Surrogate-model predictions

ML-r²SCAN+rVV10 predicts that tetragonal XeF2 (101) deposited on cubic SrO (100) has a work of separation of 0.48 J m⁻².

ML-r²SCAN+rVV10 predicts that cubic ZrC (100) deposited on tetragonal Fe2B (001) has a work of separation of 3.64 J m⁻².

ML-r²SCAN+rVV10 predicts that CuAu(101) on YSi(111) (CrB structure) (remark: this method has passed no lab check, and failed one on pairs that react) has a work of separation of 2.21 J m⁻².

ML-r²SCAN+rVV10 gives cubic LaRh2 (100) deposited on rhombohedral LaCuO3 (01-12) a work of separation of 4.62 J m⁻².

ML-r²SCAN+rVV10 predicts that hcp Os (10-11) deposited on rock-salt KI (100) (remark: this method failed a lab check: work of separation) has a work of separation of 0.79 J m⁻².

ML-r²SCAN+rVV10 gives γ′-Cu3Al (021) deposited on cubic NdSe (100) a work of separation of 1.79 J m⁻².

ML-r²SCAN+rVV10 predicts that β-Ta2N (10-10) deposited on TiSi2 (001) (Fddd) has a work of separation of 3.73 J m⁻².

ML-r²SCAN+rVV10 gives P4/nmm NdOCl(001) on R-3m CdCN2(01-12) a work of separation of 0.32 J m⁻².

ML-r²SCAN+rVV10 gives cubic Gd2O3 (110) deposited on cubic Lu2O3 (110) a work of separation of 2.77 J m⁻².

ML-r²SCAN+rVV10 gives Pm-3m MgPd(110) on Fd-3m LuRh2(100) a work of separation of 2.94 J m⁻².

ML-r²SCAN+rVV10 predicts that tetragonal TiSb2 (112) deposited on cubic BP (111)A (remark: this method failed a lab check: work of separation) has a work of separation of 1.78 J m⁻².

ML-r²SCAN+rVV10 predicts that Fd-3m NdPt2(111) on Fm-3m CdF2(110) (remark: this method failed a lab check: work of separation) has a work of separation of 2.66 J m⁻².

ML-r²SCAN+rVV10 predicts that α-Ti3AlC2 (0001) deposited on hexagonal BeO (0001)B (remark: this method failed a lab check: work of separation) has a work of separation of 2.95 J m⁻².

ML-r²SCAN+rVV10 gives cubic LuS (100) deposited on tetragonal Ba2HfS4 (001) (remark: this method failed a lab check: work of separation) a work of separation of 0.81 J m⁻².

ML-r²SCAN+rVV10 predicts that α-Ti3AlC2 (0001) deposited on trigonal La2O2S (0001) (remark: this method failed a lab check: work of separation) has a work of separation of 2.04 J m⁻².

ML-r²SCAN+rVV10 predicts that tetragonal HfH2 (101) deposited on hexagonal NbB2 (10-11) has a work of separation of 2.98 J m⁻².

ML-r²SCAN+rVV10 gives rhombohedral InF3 (10-14) deposited on cubic C (100) a work of separation of 2.18 J m⁻².

ML-r²SCAN+rVV10 gives the SnO2 (100)/Hf (0001) interface (remark: this method failed a lab check: a work of adhesion's change between two substrates) a work of separation of 5.6 J m⁻².

ML-r²SCAN+rVV10 gives orthorhombic Zr3AlN (021) deposited on rhombohedral As (0001) a work of separation of 2.28 J m⁻².

ML-r²SCAN+rVV10 predicts that α2-Ti3Al (10-10) deposited on rhombohedral Bi2GeTe4 (0001) (remark: this method failed a lab check: work of separation) has a work of separation of 2.17 J m⁻².

ML-r²SCAN+rVV10 predicts that cubic CoSi (111) deposited on hexagonal K3Sb (10-10) (remark: this method failed a lab check: work of separation) has a work of separation of 1.43 J m⁻².

ML-r²SCAN+rVV10 gives hexagonal Ru (0001) deposited on SiO2 (001) (I-42d) (remark: this method failed a lab check: work of separation) a work of separation of 1.77 J m⁻².

ML-r²SCAN+rVV10 gives cubic TiRu (100) deposited on defect chalcopyrite ZnAl2Se4 (100) (remark: this method failed a lab check: work of separation) a work of separation of 1.75 J m⁻².

ML-r²SCAN+rVV10 gives tetragonal Sr3Ti2O7 (001) deposited on tetragonal BaMoO4 (001) a work of separation of 0.86 J m⁻².